Predictions of a model fitted to DFT for known or invented materials (not first-principles results).

ML-r2SCAN+rVV10 gives orthorhombic AgGaTe<sub>3</sub> in Pba2 an estimated band gap of 0.4 eV.

ML-r2SCAN+rVV10 with HSE06 band edges gives a CuAlSe<sub>2</sub>(110)/KF(100) junction a valence offset (film less substrate) of 3.3 eV.

ML-r2SCAN predicts that monoclinic Ca<sub>7</sub>Cd<sub>2</sub>Zn<sub>4</sub>Hf<sub>4</sub>O<sub>21</sub> in Cm has an estimated band gap of 3.0 eV.

ML-r2SCAN+rVV10 gives orthorhombic Zr<sub>2</sub>O<sub>3</sub>F<sub>2</sub> in Cmmm a bulk modulus of 165 GPa.

ML-r2SCAN predicts that Rh with Li in solid solution (500 K) has a free energy of segregation to grain boundaries of -0.3 eV.

ML-r2SCAN predicts that cubic Si<sub>2</sub>TeO<sub>7</sub> in Pa-3 has a hole mass of 9 m_e.

ML-r2SCAN+rVV10 gives orthorhombic RbErZnO<sub>3</sub> in Cmcm a shear modulus of 39 GPa.

ML-r2SCAN+rVV10 gives a-LiSiON (31.2 at.% Li, 23.5 at.% Si, 10.9 at.% O and 34.5 at.% N) (remark: a learned potential made the glass) a Young's modulus of 138 GPa.

ML-r2SCAN predicts that hexagonal CaZn<sub>2</sub>Ag<sub>6</sub>Sn<sub>4</sub>Au in P6<sub>3</sub>/mmc has a plasma frequency of 4.5 eV.

ML-r2SCAN+rVV10 with HSE06 band edges predicts that a selenium vacancy defect (Vac<sub>Se</sub>) in trigonal Bi<sub>2</sub>Sn<sub>2</sub>Se<sub>5</sub> in P-3m1 (remark: further charges may be stable) has a transition level above valence band (+1/0) of 0.5 eV.

ML-r2SCAN gives the (1-20) surface of SrAl2(P2O7)2 in P-1 an ionization energy of 7.6 eV.

ML-r2SCAN gives orthorhombic La<sub>6</sub>TiW<sub>2</sub>Se<sub>12</sub>O<sub>4</sub> in C222 a mean lattice thermal conductivity with one isotope of each element at 300 K by the Boltzmann equation in r2SCAN of 1.1 W/(m K).